ML-r2SCAN+rVV10 predicts that cubic KZnF3(100) grown on cubic ZrN(100) (remark: this method failed a lab check) has an interfacial work of separation of 2.0 J/m2. ML-r2SCAN+rVV10 with HSE06 band edges predicts that I-42m Cu2CdSnTe4(001) on Pm-3m KMgF3(110) has a ΔEv (film relative to the substrate) of 5.9 eV. ML-r²SCAN gives WRu3 (space group P63/mmc) a ρ(300 K) of 28 micro-ohm cm. ML-HSE predicts that the (10-10) face of trigonal GePPdS3SbSe (space group P3) (from the bulk band edges) has an IP of 6.0 eV. ML-HSE gives GdGeSbO6 (space group P312) a high-frequency dielectric constant of 3.6. ML-r2SCAN+rVV10 predicts that 1L-SnS2 supported on Mg(0001) has a work per unit area to rigidly separate the interface of 7.9 J/m2. ML-r2SCAN+rVV10 predicts that orthorhombic GeIn3Li3O4S4 (space group Fdd2) has an estimated band gap of 2.2 eV. ML-r²SCAN predicts that tetragonal BaO12P4Rb2 (space group I-4) has a hole effective mass of 23 mₑ. ML-GGA-PBEsol gives Al5GeC2 (space group I4/mcm) a shear modulus G of 72 GPa. ML-r2SCAN with hybrid band edges predicts that 1L-MoS2 with an a-Ge0.8B0.2O1.9 overlayer (remark: a learned potential made the glass; this method failed a lab check) has a conduction-edge offset (insulator minus the semiconductor) of 1.2 eV. ML-r2SCAN+U predicts that orthorhombic NiO5Sr4 (space group Pmmn) (T = 300 K) has a κL (isotopically pure) of 6 W/(m·K). ML-r²SCAN predicts that trigonal Ga4NaNb2 (space group P-3m1) has an estimated band gap of 0.0 eV. ML-r²SCAN predicts that the (111) face of monoclinic copper pyrophosphate (Cu2P2O7) (space group C2/c) has an IP of 7.3 eV. ML-r²SCAN gives the (103) face of tetragonal SrW2 (space group I4/mcm) a WF of 2.7 eV. ML-r²SCAN predicts that the (111) face of monoclinic O16Pd4ThTi5 (space group Cm) has a surface formation energy of 1.1 J/m2. ML-r²SCAN gives HgThTeO6 (space group P-31c) an E_form of -1.9 eV per atom.